crystal & functional & unrelaxed work of separation [J/m²] \\
\hline
1L MoSi$_{2}$N$_{4}$ in contact with NiTe$_{2}$ & ML-r2SCAN+rVV10 & 0.29 \\
monolayer GaTe on In(101) & ML-r2SCAN+rVV10 & 0.34 \\